* Li$_6$La$_2$Ta$_3$CoB$_{10}$ in P222: ML-r²SCAN, quasi-harmonic to first order average linear CTE at 300 K (r2SCAN) 10.6 10⁻⁶/K
* SnF$_7$ in P$\bar{4}$3m: ML-r2SCAN meta-GGA mean linear CTE at 300 K 30.4 10⁻⁶/K
* Hf$_5$Te$_3$ in P6$_3$/mcm: ML-r2SCAN meta-GGA mean linear CTE at 300 K 11.0 10⁻⁶/K
* ZnSn2O3 in I-4m2: ML-r²SCAN, quasi-harmonic to first order average linear CTE at 300 K (r2SCAN) 9.9 10⁻⁶/K
* Zn$_3$(LuO$_3$)(PO$_4$) in Fmm2: ML-r2SCAN meta-GGA mean linear CTE at 300 K 6.6 10⁻⁶/K
* Hf5Zr15Te12Se4 in P21212: ML-r2SCAN meta-GGA mean linear CTE at 300 K 9.7 10⁻⁶/K
* SnPoO$_4$ in P3$_1$21: ML-r²SCAN, quasi-harmonic to first order average linear CTE at 300 K (r2SCAN) 10.0 10⁻⁶/K
* K$_3$S$_4$ in P6$_3$/m: ML-r2SCAN meta-GGA mean linear CTE at 300 K 31.1 10⁻⁶/K
* YbNb$_2$Al$_{20}$Os$_2$Pd$_8$ in Cmcm: ML-r²SCAN, quasi-harmonic to first order average linear CTE at 300 K (r2SCAN) 9.1 10⁻⁶/K
* LiGaSi in P$\bar{3}$c1: ML-r²SCAN, quasi-harmonic to first order average linear CTE at 300 K (r2SCAN) 16.9 10⁻⁶/K
* MnFe$_5$B$_3$ in P$\bar{1}$: ML-r2SCAN meta-GGA mean linear CTE at 300 K 8.8 10⁻⁶/K
* Mn$_6$In in R$\bar{3}$m: ML-r²SCAN, quasi-harmonic to first order average linear CTE at 300 K (r2SCAN) 17.0 10⁻⁶/K